None of the values below was calculated or measured; each is a machine-learned estimate of what the named method would yield. Some random noise has been added.

The relaxed adhesion energy (work per area to split the interface, minimized over which surface keeps the impurity) that ML-estimated r2SCAN+rVV10 assigns to an interface holding an amount of chlorine equivalent to 0.67 ML between V(110) and V-terminated cubic perovskite-type SrVO3(001) (remark: this method has passed no lab check, and failed one on pairs that react) is 0.5 J/m².
[ML-estimated r2SCAN+rVV10] The relaxed interfacial work of separation for Au(001)/rock salt-type VN(110) with boron at 0.83 monolayer coverage between film and substrate (remark: this method has passed no lab check, and failed one on pairs that react) is 3.0 J/m².
The table lists the ML-estimated r²SCAN relaxed separation energy per unit area for the Ba(110)/Y-terminated aluminium diboride-type YB2(11-21) boundary decorated with 6.7 silicon atoms per square nanometre (remark: not checked against measurements) as 1.39 J/m².
The predicted relaxed interfacial work of separation for Si3N4(0001) (β-silicon nitride type) covered first with 8.0e14 chlorine atoms per square centimetre and then with Ni(111) (remark: this method failed its lab check), using ML-estimated r2SCAN+rVV10, is about 0.5 J/m².
The table lists the ML-estimated r2SCAN+rVV10 relaxed interfacial work of separation for Ti(0001) on fluorite-type CaF2(111) with fluorine at a dose of 5.6e14 cm^-2 trapped beneath the film (remark: this method failed a lab check: a work of adhesion's change between two substrates) as 0.7 J/m².
The ML-estimated r²SCAN functional places the relaxed film-substrate work of separation for the Al(001)/rhenium diboride-type ReB2(10-10) junction incorporating carbon at an areal density of 6.2 nm^-2 (remark: not checked against measurements) at 2.88 J/m².
[ML-estimated r2SCAN+rVV10] The interfacial work of separation for a film of Y(0001) on HfO2(210) (polar orthorhombic hafnia type) with 8.8e14 nitrogen atoms per square centimetre at the interface (remark: this method failed a lab check: a work of adhesion's change between two substrates) is about 2.55 J/m².
ML-estimated r2SCAN+rVV10 interfacial work of separation (both surfaces relaxed, impurity retained by the one that binds it more strongly) for tugarinovite-type MoO2(100) covered first with 8.5e14 atoms/cm² of aluminum and then with Pd(001) (remark: this method has passed no lab check, and failed one on pairs that react): about 2.2 J/m².
The ML-estimated r2SCAN+rVV10 number for the separation energy per unit area (after relaxation, impurity kept on the side that minimizes the energy) of a layer of Cu(111) on a substrate of spinel-type MgGa2O4(001) with 5.8e14 boron atoms per square centimetre sandwiched between them (remark: this method failed a lab check: a work of adhesion's change between two substrates) is 1.3 J/m².
The ML-estimated r2SCAN+rVV10 work of separation for the K(110)/Ta-terminated TaN(0001) (tungsten carbide type) junction incorporating a sheet density of 6.7e14 chlorine atoms per cm² (remark: this method has passed no lab check, and failed one on pairs that react) is about 0.7 J/m².
As for a layer of Rh(001) on a substrate of lithium niobate-type LiNbO3(11-20) with 11.0 atoms of sulfur per square nanometre sandwiched between them (remark: not checked against measurements), the relaxed work of separation (impurity left on the energetically preferred surface) with ML-estimated r²SCAN comes out at 0.0 J/m².
For reference, the ML-estimated r²SCAN relaxed work of separation (cost per unit area of detaching the film, with the impurity on the more favourable face) for the Cr(110)/HfO2(-111) (baddeleyite type) interface after the addition of chlorine at 0.57 monolayer coverage (remark: not checked against measurements) is about 0.1 J/m².
Next is TiN(001) on M′-fergusonite-type YTaO4(010) with 0.17 ML of sulfur where the two meet (remark: this method failed a lab check: a work of adhesion's change between two substrates), where ML-estimated r2SCAN+rVV10 puts the relaxed separation work (lower of the values for leaving the impurity on the film or on the substrate) at 0.4 J/m².
Result for a layer of V(110) on a substrate of bixbyite-type Y2O3(110) with silicon impurities at 1.1e15 cm⁻² sandwiched between them (remark: not checked against measurements), ML-estimated r²SCAN level, relaxed work of separation (cost per unit area of detaching the film, with the impurity on the more favourable face): 1.4 J/m².
Density functional theory with ML-estimated r2SCAN+rVV10 puts the interfacial work of separation for Nb(110)/ζ-Fe2N-type V2C(111) with 0.92 ML of zirconium between film and substrate (remark: this method has passed no lab check, and failed one on pairs that react) at 3.4 J/m².
